{"compound": "triclinic Pd10Mo6Fe2N3(1-12) surface", "space_group": "No. 2", "method": "ML-r2SCAN meta-GGA", "specific surface energy [J/m²]": 1.94}
{"compound": "cubic InVRu2(100) surface", "space_group": "No. 225", "method": "ML-r2SCAN+rVV10", "specific surface energy [J/m²]": 2.82}